# Output of a DFT surrogate for known or invented materials (not simulated directly)

With ML-r2SCAN+rVV10 with HSE06 band edges, we obtain for Ir(111) on LaInO3(010) (orthorhombic perovskite structure) a Schottky barrier height for electrons of 2.16 eV.
With ML-r2SCAN+rVV10 with HSE06 band edges, we obtain for a film of Pb(001) on Zr-ended SrZrO₃(101) a Schottky barrier height for electrons of 1.96 eV.